The numbers that follow are not calculations or measurements: all are machine-learned estimates of what the specified method would give. Some random noise has been added.

When a vacancy with three Al and one Ga on neighbouring lattice sites in diamond cubic Si (Fd-3m) is treated with estimated HSE, the total complex binding energy (summed formation energies of the neutral constituents minus that of the neutral cluster) is 5.1 eV.
If you need the interfacial segregation energy for substitutional gallium at the interface of silicon(111) with an overlayer of cobalt disilicide (fluorite type) (remark: an idealized interface), estimated r²SCAN gives -0.73 eV.
For the binding energy (positive if they attract) (between neutral defects) of La on Y's site next to W on Y's site in cubic Y2O3 (Ia-3), estimated HSE yields about 0.6 eV.
Next is a monovacancy with four In substituted in its first shell in diamond cubic Si (Fd-3m) after capturing one tantalum atom in an interstitial position, where estimated HSE puts the trap binding energy (last interstitial only, all species neutral, positive if trapped) at about 1.39 eV.
For interstitial iron neighboring gallium-site beryllium in monoclinic GaInO4Zn (P2/m, modeled as an ordered alloy), we find the estimated HSE binding energy (positive if they attract) (between neutral defects) to be 3.96 eV.
Q: What is the estimated r²SCAN+rVV10 work of separation after relaxation for the bismuth(0001)/rhombohedral oxyfluoride-type yttrium oxyfluoride (0001) junction incorporating 1.57 ML of boron (remark: this method failed a lab check: a work of adhesion's change between two substrates)? A: 0.25 J/m2.
Estimated r²SCAN puts the interfacial segregation energy (energy at the preferred interface site, taking the semiconductor interior as zero) for interstitial vanadium in the interfacial region of ScNi2Ga/silicon(110) (remark: an idealized interface) at about -2.2 eV.
For a single Ga4V defect in diamond cubic Si (Fd-3m) with an interstitial molybdenum atom attached, the trap binding energy (last interstitial only, all species neutral, positive if trapped) at the estimated HSE level of theory is about 2.2 eV.
Going by estimated HSE, the E_bind (positive = bound) for neutral defects for a vacancy of O next to Fe on Be's site in wurtzite BeO (P63mc) should be 1.77 eV.
Note that the estimated HSE Eb (positive = bound) for neutral pair from neutral constituents for the sodium–germanium complex (Na_i–Ge_Al) in theta-Al2O3 is about 0.10 eV.
Going by estimated r²SCAN, the relaxed adhesion energy (work per area to split the interface, minimized over which surface keeps the impurity) for the CuAu(101)/monoclinic tungsten trioxide-type tungsten trioxide (001) stack with 10.2 atoms of silicon per square nanometre between the layers (remark: not checked against measurements) should be 0.96 J/m2.
The estimated r²SCAN result for the bulk-to-interface transfer energy (dopant energy at the best interface site minus that in the semiconductor) of the iron interstitial at the SiGe(110) face beneath a layer of lithium (remark: an idealized interface) is -0.7 eV.
For the Mo_i defect sitting between the molybdenum (bcc) film and the silicon(001) surface (remark: an idealized interface), the interface segregation energy at the estimated r²SCAN level of theory is -2.6 eV.
For nitrogen at an interstitial site at the interface of titanium on silicon(001) (remark: an idealized interface), the bulk-to-interface segregation energy at the estimated r²SCAN level of theory is about -2.9 eV.
Estimated r²SCAN+rVV10 | the chromium(110)/A-type sesquioxide-type lanthanum oxide (0001) junction incorporating 3.7e14 chlorine atoms per square centimetre (remark: this method failed a lab check: a work of adhesion's change between two substrates) | relaxed separation work | 0.89 J/m2
With estimated r²SCAN, the interfacial work of separation for the cobalt(0001)/spinel-type magnesium gallate (001) interface with hydrogen at 5.8 atoms per nm² (remark: not checked against measurements) is 0.54 J/m2.
What does estimated HSE give for the binding energy of the complex (isolated defects minus complex) for neutral pair from neutral constituents of the Cr–P complex (Cr_i–P_Ti) in anatase (titania)? 0.3 eV.
The predicted E$_{bind}$ (neutral pair from neutral constituents, positive means attraction) for the Al-Bi pair ($\mathrm{Al_{i}}$–$\mathrm{Bi_{O}}$) in cassiterite (SnO$_2$), using estimated HSE, is -0.3 eV.
